Surrogate-model predictions for materials that may not exist.

When Zr4TiMn4Ga6 [Pm-3m] is calculated with ML-r²SCAN, the bulk elastic modulus is 100 GPa.

We ran ML-r²SCAN on AmMnOsO7 [#2] and found that its estimated band gap is 0.00 eV.

We ran ML-r2SCAN+rVV10 on BeSe(110) grown on Al(100) (remark: this method failed a lab check) and found that its ideal work of separation is 0.55 J/m^2.

When Sr2RuSiO6(110) surface [#87] is calculated with ML-r²SCAN, the γ_surf is 1.24 J/m^2.

We ran ML-r²SCAN on paired H-on-C and C-on-H antisites in C32H40N2O4 [#1] (charge: 0) and found that its energy cost of swapping two nearby atoms is 0.48 eV.

We ran ML-r2SCAN+rVV10 on RbNa2FeTe4 [#40] and found that its heat of formation is -0.68 eV atom⁻¹.

When the (100) surface of NaSrBeGeN3 [C2/m] is calculated with ML-r²SCAN, the IP is 2.63 eV.

When AlCrSbS6 [P42nm] is calculated with ML-r2SCAN+U, the estimated band gap is 0.05 eV.

We ran ML-r²SCAN on paired Ag-on-Sc and Sc-on-Ag antisites in ScAg4 [#139] (charge: 0) and found that its energy cost of swapping two nearby atoms is 1.25 eV.

When CaSrDy4O8(010) surface [#26] is calculated with ML-r²SCAN (remark: 4f levels left out), the IP is 5.34 eV.

When Sc4In2C(102) surface [#141] is calculated with ML-r²SCAN, the work function φ is 3.40 eV.

We ran ML-r²SCAN on Cu5TeS3 [Pnma] and found that its heat of formation is -0.18 eV atom⁻¹.

We ran ML-r2SCAN with HSE06 band edges on C_Te in zincospiroffite (Zn2Te3O8) (remark: further charges may be stable) and found that its acceptor level (0/-) above Ev is 2.72 eV.

When GaSbO4(010) surface [#65] is calculated with ML-r²SCAN, the IP is 8.07 eV.

We ran ML-r²SCAN on CuGa5Se8 [P-42m] (at 300 K) and found that its κL (isotopically pure) is 6.5 W/mK.

When Ho5Mg24 [#97] is calculated with ML-r²SCAN, the G-modulus is 23.9 GPa.